formula, theory, remark, result
Sr0.5Ca0.5SnO3/PbGeO3 on SrTiO3(001), an ML model of a dielectric-dependent hybrid+SOC, this method failed a lab check, CBO (PbGeO3 relative to Sr0.5Ca0.5SnO3) -2.58 eV
BiGaO3/La0.5Y0.5Al0.5Sc0.5O3 heterojunction on LaScO3(001), an ML model of a dielectric-dependent hybrid+SOC, this method failed a lab check, CBO (La0.5Y0.5Al0.5Sc0.5O3 relative to BiGaO3) 2.39 eV
β-Al0.25In0.25Ga1.5O3/β-(AlxGa1−x)2O3 (x = 0.625) heterojunction on β-Ga2O3(010), an ML model of a dielectric-dependent hybrid+SOC, this method failed a lab check, CBO (β-Al1.25Ga0.75O3 relative to β-Al0.25In0.25Ga1.5O3) 1.29 eV
β-AlGaO3/β-AlInxGa1−xO3 (x = 0.25) heterojunction on β-Al1.25In0.5Ga0.25O3(−201), an ML model of a dielectric-dependent hybrid+SOC, this method failed a lab check, CBO (β-AlIn0.25Ga0.75O3 relative to β-AlGaO3) -0.15 eV
KxNa1−xSbO3 (x = 0.5)/strontium titanate heterojunction on Ba0.5Ca0.5TiO3(001), an ML model of a dielectric-dependent hybrid+SOC, this method failed a lab check, CBO (SrTiO3 relative to K0.5Na0.5SbO3) 2.06 eV
bismuth scandate/YScxIn1−xO3 (x = 0.5) heterojunction on LaLuO3(001), an ML model of a dielectric-dependent hybrid+SOC, this method failed a lab check, CBO (YSc0.5In0.5O3 relative to BiScO3) 1.91 eV
bismuth indate/BaxSr1−xZrO3 (x = 0.5) heterojunction on Ba0.5Pb0.5HfO3(001), an ML model of a dielectric-dependent hybrid+SOC, this method failed a lab check, CBO (Ba0.5Sr0.5ZrO3 relative to BiInO3) 1.11 eV
sodium antimonate/potassium tantalate heterojunction on Sr0.5Pb0.5ZrO3(001), an ML model of a dielectric-dependent hybrid+SOC, this method failed a lab check, CBO (KTaO3 relative to NaSbO3) 1.40 eV
PbHfO3/CaHfO3 on CaZrO3(001), an ML model of a dielectric-dependent hybrid+SOC, this method failed a lab check, CBO (CaHfO3 relative to PbHfO3) 2.50 eV
LaScO3/PbGeO3 on LaAlO3(001), an ML model of a dielectric-dependent hybrid+SOC, this method failed a lab check, CBO (PbGeO3 relative to LaScO3) -4.04 eV
β-Al1.5In0.25Ga0.25O3/β-Al0.75In0.5Ga0.75O3 heterojunction on β-Al1.25In0.25Ga0.5O3(001), an ML model of a dielectric-dependent hybrid+SOC, this method failed a lab check, CBO (β-Al0.75In0.5Ga0.75O3 relative to β-Al1.5In0.25Ga0.25O3) -0.87 eV
β-Ga2O3/β-(AlxGa1−x)2O3 (x = 0.125) heterojunction on β-AlIn0.5Ga0.5O3(001), an ML model of a dielectric-dependent hybrid+SOC, this method failed a lab check, CBO (β-Al0.25Ga1.75O3 relative to β-Ga2O3) 0.18 eV
β-(AlxGa1−x)2O3 (x = 0.25)/β-AlxIn1−xGaO3 (x = 0.75) heterojunction on β-AlIn0.5Ga0.5O3(010), an ML model of a dielectric-dependent hybrid+SOC, this method failed a lab check, CBO (β-Al0.75In0.25GaO3 relative to β-Al0.5Ga1.5O3) 0.07 eV
LaAlxIn1−xO3 (x = 0.5)/potassium metaantimonate heterojunction on SrTiO3(001), an ML model of a dielectric-dependent hybrid+SOC, this method failed a lab check, CBO (KSbO3 relative to LaAl0.5In0.5O3) -4.04 eV
CaxPb1−xSnO3 (x = 0.5)/PbSnxTi1−xO3 (x = 0.25) heterojunction on CaTiO3(001), an ML model of a dielectric-dependent hybrid+SOC, this method failed a lab check, CBO (PbSn0.25Ti0.75O3 relative to Ca0.5Pb0.5SnO3) -0.92 eV
lanthanum gallate/BaxCa1−xHfO3 (x = 0.5) heterojunction on Ba0.5Pb0.5TiO3(001), an ML model of a dielectric-dependent hybrid+SOC, this method failed a lab check, CBO (Ba0.5Ca0.5HfO3 relative to LaGaO3) 0.01 eV